Crystal & Symmetry & Functional & Result \\
\hline
Hf2Zr5Ta3Ge7 & P-3m1 & ML-r²SCAN & Drude plasma energy ħΩ_p 2.71 eV \\
K2Cu13BiMo2O14 & P4/mmm & ML-r²SCAN & Drude plasma energy ħΩ_p 0.97 eV \\
Ba$_3$CaTi$_4$Ag$_4$Te$_{12}$ & Cmcm, orthorhombic & ML-r²SCAN+rVV10 & Drude plasma energy ħΩ_p 0.65 eV \\
Sr2Ru3Ga5 & Ibam & ML-r²SCAN & Drude plasma energy ħΩ_p 2.13 eV \\
Al$_5$AuZn$_4$ & P4/mmm, tetragonal & ML-r²SCAN & Drude plasma energy ħΩ_p 8.02 eV \\
V$_6$Hf$_2$C & I4/mmm, tetragonal & ML-r²SCAN & Drude plasma energy ħΩ_p 2.62 eV \\
ScMgNb & Cmcm & ML-r²SCAN & Drude plasma energy ħΩ_p 3.49 eV \\
BaCu$_5$KP$_2$ & P4/mmm, tetragonal & ML-r²SCAN & Drude plasma energy ħΩ_p 3.50 eV \\
Sr$_3$Ta$_2$Al$_2$Ag$_6$Sn$_7$ & Cmmm, orthorhombic & ML-r²SCAN & Drude plasma energy ħΩ_p 3.09 eV \\
Zr$_9$Bi$_5$C$_8$ & P6$_3$/mmc, hexagonal & ML-r²SCAN, from the Fermi surface & average plasma frequency 3.72 eV \\
PdNbAs$_2$ & P-3m1, trigonal & ML-r²SCAN & Drude plasma energy ħΩ_p 4.60 eV \\
Pa$_8$P$_3$Se$_5$ & R-3m, rhombohedral & ML-r²SCAN+rVV10 & Drude plasma energy ħΩ_p 2.44 eV \\
YScMg$_4$ & Immm, orthorhombic & ML-r²SCAN & Drude plasma energy ħΩ_p 3.79 eV \\
Sc$_2$Pd$_2$Pb & P4/mbm, tetragonal & ML-r²SCAN & Drude plasma energy ħΩ_p 4.40 eV \\
ZrNiC & P3m1 & ML-r²SCAN & Drude plasma energy ħΩ_p 2.99 eV \\
Si$_2$InS$_6$ & C2/m, monoclinic & ML-r²SCAN+rVV10 & Drude plasma energy ħΩ_p 1.68 eV \\
SbAs$_2$N & R3m, rhombohedral & ML-r²SCAN+rVV10 & Drude plasma energy ħΩ_p 1.87 eV \\
Hf5Ga5Sn4C8 & Pmm2 & ML-r²SCAN & Drude plasma energy ħΩ_p 4.34 eV \\
CrHfSi$_4$ & P2/m, monoclinic & ML-r²SCAN+rVV10, from the Fermi surface & average plasma frequency 3.12 eV \\
Mg$_4$Mn$_2$Zn$_3$Fe & P4/mmm, tetragonal & ML-r²SCAN & Drude plasma energy ħΩ_p 4.58 eV \\
HfNi$_2$Si$_3$ & I4/mmm, tetragonal & ML-r²SCAN & Drude plasma energy ħΩ_p 3.71 eV \\
CaSc3Ga4 & P3m1 & ML-r²SCAN & Drude plasma energy ħΩ_p 2.83 eV \\
Sc$_2$Pd$_6$Al & R-3m, rhombohedral & ML-r²SCAN & Drude plasma energy ħΩ_p 4.06 eV \\
Ta$_2$PtC & P6$_3$/mmc, hexagonal & ML-r²SCAN & Drude plasma energy ħΩ_p 4.92 eV \\